Machine-learning estimates:

* β-In0.25Ga1.75O3/β-AlIn0.25Ga0.75O3 on β-Al0.25In0.25Ga1.5O3(001): an ML model of a dielectric-dependent hybrid with spin–orbit coupling (remark: this method failed a lab check) band offset VBM(β-In₀.₂₅Ga₁.₇₅O₃) − VBM(β-AlIn₀.₂₅Ga₀.₇₅O₃) 0.13 eV
* CaZr₀.₅Hf₀.₅O₃/BaTi₀.₂₅Ge₀.₇₅O₃ grown on BaTi₀.₂₅Ge₀.₇₅O₃(001): an ML model of a dielectric-dependent hybrid with spin–orbit coupling (remark: this method failed a lab check) band offset VBM(CaZr₀.₅Hf₀.₅O₃) − VBM(BaTi₀.₂₅Ge₀.₇₅O₃) -0.47 eV
* LaAl0.5Lu0.5O3/K0.5Na0.5NbO3 on CaZr0.5Ge0.5O3(001): an ML model of a dielectric-dependent hybrid with spin–orbit coupling (remark: this method failed a lab check) band offset VBM(LaAl₀.₅Lu₀.₅O₃) − VBM(K₀.₅Na₀.₅NbO₃) 0.31 eV
* SrZrO₃/BaZr₀.₇₅Hf₀.₂₅O₃ grown on PbZrO₃(001): an ML model of a dielectric-dependent hybrid with spin–orbit coupling (remark: this method failed a lab check) band offset VBM(SrZrO₃) − VBM(BaZr₀.₇₅Hf₀.₂₅O₃) -0.13 eV
* KTaO3/NaSbO3 on PbHf0.25Ti0.75O3(001): an ML model of a dielectric-dependent hybrid with spin–orbit coupling (remark: this method failed a lab check) band offset VBM(KTaO₃) − VBM(NaSbO₃) 0.44 eV
* PbZr0.5Ti0.5O3/LaAl0.5Y0.5O3 on K0.5Ag0.5NbO3(001): an ML model of a dielectric-dependent hybrid with spin–orbit coupling (remark: this method failed a lab check) band offset VBM(PbZr₀.₅Ti₀.₅O₃) − VBM(LaAl₀.₅Y₀.₅O₃) 1.02 eV
* La₀.₅Bi₀.₅Al₀.₂₅Sc₀.₇₅O₃/PbTiO₃ grown on SrTiO₃(001): an ML model of a dielectric-dependent hybrid with spin–orbit coupling (remark: this method failed a lab check) band offset VBM(La₀.₅Bi₀.₅Al₀.₂₅Sc₀.₇₅O₃) − VBM(PbTiO₃) -0.22 eV
* SrZrO₃/KNbO₃ grown on NdScO₃(001): an ML model of a dielectric-dependent hybrid with spin–orbit coupling (remark: this method failed a lab check) band offset VBM(SrZrO₃) − VBM(KNbO₃) -0.56 eV